formula; space group; system; theory; remark; result
triclinic NaSbO(OH)4; P-1, No. 2; -; ML-r²SCAN; -; high-frequency dielectric constant 2.66
NiAl(110)–1L BiOI interface; -; -; ML-r²SCAN+rVV10 with HSE06 band edges; this method failed a lab check; Schottky barrier Φn -0.17 eV
amorphous Ta62In29Si9 oxide; -; -; ML-r²SCAN+rVV10; a learned potential made the glass; density (d) 7.09 g/cm3
tetragonal MgGa2GeP4; I-4, No. 82; (103) facet; ML-r²SCAN; -; surface energy γ 0.93 J/m2
monolayer SnS2 on Ni(111); -; -; ML-r²SCAN+rVV10; -; unrelaxed W_sep 2.83 J/m2
amorphous Zr73W15Si12 oxide; -; -; ML-r²SCAN; a learned potential made the glass; static relative permittivity 17.9
triclinic BaNi2(VO4)2; P-1, No. 2; (001) facet, from the bulk band edges; ML-r²SCAN+U; -; ionization energy 5.50 eV
In0.375Al0.0625Ga0.5625As/InxAl1−xAs (x = 0.5625) heterojunction grown on Si0.5Ge0.5(001); -; -; ML-HSE06 + spin-orbit coupling; this method failed a lab check; electron barrier from In0.375Al0.0625Ga0.5625As into In0.5625Al0.4375As 0.25 eV